At the ML-r2SCAN meta-GGA level, HfGe2MoPt (P21/c) (remark: without LO-TO splitting) shows a highest zone-center phonon of 278 cm-1.
According to ML-r2SCAN+U, monoclinic Mg2CrO4 (C2/c) (remark: without LO-TO splitting) has a highest zone-center phonon of 707 cm-1.
According to ML-r2SCAN+U, rhombohedral NiOsF6 (R-3) (remark: without LO-TO splitting) has a highest zone-center phonon of 640 cm-1.
At the ML-r2SCAN meta-GGA level, tetragonal CrTiN (P4/nmm) (remark: without LO-TO splitting) shows a highest zone-center phonon of 645 cm-1.
According to ML-r2SCAN+U, monoclinic SrMnTeO6 (C2) (remark: without LO-TO splitting) has a highest zone-center phonon of 699 cm-1.
According to ML-r2SCAN meta-GGA, orthorhombic HgMg3O4 (Pmn2_1) (remark: without LO-TO splitting) has a highest zone-center phonon of 584 cm-1.
According to ML-r2SCAN meta-GGA, cubic Sr2RuH6 (Fm-3m) (remark: without LO-TO splitting) has a highest zone-center phonon of 1799 cm-1.
According to ML-r2SCAN+U+rVV10, orthorhombic Ge2MoF8 (Pmm2) (remark: without LO-TO splitting) has a highest zone-center phonon of 638 cm-1.
According to ML-r2SCAN meta-GGA, rhombohedral BaMg6O(PO4)4 (R-3m) (remark: without LO-TO splitting) has a highest zone-center phonon of 1153 cm-1.
According to ML-r2SCAN meta-GGA, triclinic La2P2O7F2 (P1) (remark: without LO-TO splitting) has a highest zone-center phonon of 1131 cm-1.
According to ML-r2SCAN+rVV10, cubic Cu4YO8 (F-43m) (remark: without LO-TO splitting) has a highest zone-center phonon of 683 cm-1.
At the ML-r2SCAN+U level, monoclinic NaTl2AlF6 (C2/c) (remark: without LO-TO splitting) shows a highest zone-center phonon of 596 cm-1.
At the ML-r2SCAN meta-GGA level, triclinic InGaAl2O6 (P-1) (remark: without LO-TO splitting) shows a highest zone-center phonon of 817 cm-1.
At the ML-r2SCAN meta-GGA level, BiAsO4 (Cmcm) (remark: without LO-TO splitting) shows a highest zone-center phonon of 886 cm-1.
At the ML-r2SCAN meta-GGA level, rhombohedral Sr7Ac6SF30 (R-3) (remark: without LO-TO splitting) shows a highest zone-center phonon of 412 cm-1.
According to ML-r2SCAN+rVV10, tetragonal Sr3CaMn4Ge8Te16 (I-4m2) (remark: without LO-TO splitting) has a highest zone-center phonon of 228 cm-1.